A neutral Cu vacancy in CuZr2N3 in R3m (Cu-rich) was studied in ML-r2SCAN, where its defect formation enthalpy ΔH_f equals 0.81 eV.
the RhSn2/ZnO(0001) interface was studied in ML-r2SCAN, where its energy per unit interface area equals 1.14 J m⁻².
Within ML-r2SCAN, Mg3Ni4B2 in P-3m1 is found to have an unscreened plasma frequency of 4.12 eV.
Mo on V's site in V2O5 in C2/c was studied in ML-r²SCAN with HSE06 band edges (remark: further charges may be stable), where its (1-/0) thermodynamic transition level above the valence band edge equals 2.72 eV.
Within ML-r2SCAN, the (20-1) surface plane of NaScO2 in C2/c is found to have a valence band maximum below the vacuum level of 4.94 eV.
Within ML-r2SCAN, Ca9In2Ga in P4/mmm is found to have an unscreened plasma frequency of 2.58 eV.
Ta2Mn3Ir in R-3m was studied in ML-r2SCAN, where its estimated E_g equals 0.00 eV.
Within ML-r2SCAN, BaSc(AsO4)2 in C2/m is found to have an estimated E_g of 0.00 eV.
Within ML-HSE06, the (1-10) surface plane of C2H4N6O4 in P-1 (from the bulk band edges) is found to have a valence band maximum below the vacuum level of 7.63 eV.
Within ML-r2SCAN, MgCdGe2P4 in I-4 (T = 300 K) is found to have a lattice contribution to thermal conductivity in the isotopically pure limit of 14.9 W/m-K.
Within ML-r²SCAN+rVV10, Tl2NpSnS4 in P2/m is found to have an effective mass of electrons of 4.8 m₀.
The (001) surface plane of GaHfF7 in Pmna was studied in ML-r2SCAN, where its valence band maximum below the vacuum level equals 10.27 eV.